Approximate values from a learned model for materials that may not exist (not first-principles results).

We ran an ML model of a learned potential on amorphous Al63Si37 oxynitride with 40% N and found that its dens. is 2.9 g/cm^3.

When amorphous Ga23Ge16As17S44 (at.%) is calculated with an ML model of a learned potential, the dens. is 3.7 g/cm^3.

We ran an ML model of a learned potential on amorphous As oxynitride with 12% N and found that its dens. is 3.8 g/cm^3.

When amorphous Ti58As42 oxynitride with 6% N is calculated with an ML model of a learned potential, the dens. is 4.0 g/cm^3.